Surrogate-model predictions

Ti5Si3(10-10) [P63/mcm]/AlNbO4(110) [C2/m] by surrogate r²SCAN+rVV10 (remark: this method failed a lab check: work of separation) → work of separation per unit area 2.54 J m-2
I23 Bi12SiO20(100) on Fm-3m LiH(100) by surrogate r²SCAN+rVV10 → work of separation per unit area 0.79 J m-2
Pm-3m Ti3InN(100) on Fm-3m LaSb(100) by surrogate r²SCAN+rVV10 → work of separation per unit area 1.49 J m-2
Co2MnGa(100) [Fm-3m]/Y3GaO6(110) [Cmc21] by surrogate r²SCAN+rVV10 (remark: this method failed a lab check: work of separation) → work of separation per unit area 1.45 J m-2
Zr5Ge3(10-10) [P63/mcm]/Mo5Si3(110) [I4/mcm] by surrogate r²SCAN+rVV10 → work of separation per unit area 3.87 J m-2
I4/mmm MoSi2(001) on Fd-3m PrMg2(100) by surrogate r²SCAN+rVV10 → work of separation per unit area 3.21 J m-2
Pm-3m TmMg(100) on Cmcm YGe(001) by surrogate r²SCAN+rVV10 → work of separation per unit area 2.07 J m-2
P213 CoSi(100) on P6222 CrSi2(10-10) by surrogate r²SCAN+rVV10 (remark: this method failed a lab check: work of separation) → work of separation per unit area 3.41 J m-2
Ti6O(10-10) [P-31c]/Ta2N(0001) [P-31m] by surrogate r²SCAN+rVV10 → work of separation per unit area 4.69 J m-2
Nb5Ge3(110) [I4/mcm]/BaSnF6(10-10) [R-3] by surrogate r²SCAN+rVV10 (remark: this method failed a lab check: work of separation) → work of separation per unit area 1.38 J m-2
P-3m1 MgCl2(0001) on P-4m2 HgCdTe2(112) [zincblende (110)] by surrogate r²SCAN+rVV10 → work of separation per unit area 0.16 J m-2
Cu(110) [Fm-3m]/RbI(110) [Fm-3m] by surrogate r²SCAN+rVV10 (remark: this method failed a lab check: work of separation) → work of separation per unit area 0.48 J m-2
Fe4N(110) [Pm-3m]/Ti3AlC2(0001) [P63/mmc] by surrogate r²SCAN+rVV10 → work of separation per unit area 4.43 J m-2
LaPt2(111) [Fd-3m]/Ti2GaN(0001) [P63/mmc] by surrogate r²SCAN+rVV10 → work of separation per unit area 3.43 J m-2
Hf5Ge3(0001) [P63/mcm]/Nd2O3(0001) [P-3m1] by surrogate r²SCAN+rVV10 (remark: this method failed a lab check: work of separation) → work of separation per unit area 1.91 J m-2
C2/m Pt3Si(11-1) on I-4 InPS4(100) by surrogate r²SCAN+rVV10 (remark: this method failed a lab check: work of separation) → work of separation per unit area 1.15 J m-2
BiOBr(001) [P4/nmm]/WS2(0001) [P63/mmc] by surrogate r²SCAN+rVV10 → work of separation per unit area 0.27 J m-2
PrPt2(110) [Fd-3m]/Ge(110) [Fd-3m] by surrogate r²SCAN+rVV10 (remark: this method failed a lab check: work of separation) → work of separation per unit area 2.62 J m-2
Fd-3m Si(111) on C2/c YNbO4(22-1) by surrogate r²SCAN+rVV10 → work of separation per unit area 1.8 J m-2
Fdd2 PtF4(100) on R-3 CaSnO3(0001) by surrogate r²SCAN+rVV10 → work of separation per unit area 1.38 J m-2
La(0001) [P63/mmc]/CaGeN2(001) [I-42d] by surrogate r²SCAN+rVV10 (remark: this method failed a lab check: work of separation) → work of separation per unit area 2.55 J m-2
Pt(110) [Fm-3m]/LiF(100) [Fm-3m] by surrogate r²SCAN+rVV10 (remark: this method failed a lab check: work of separation) → work of separation per unit area 0.45 J m-2
Nb5Te4(110) [I4/m]/ErNiSb(110) [F-43m] by surrogate r²SCAN+rVV10 (remark: this method failed a lab check: work of separation) → work of separation per unit area 1.16 J m-2
Cu(110) [Fm-3m]/YGe3(021) [Cmcm] by surrogate r²SCAN+rVV10 → work of separation per unit area 2.58 J m-2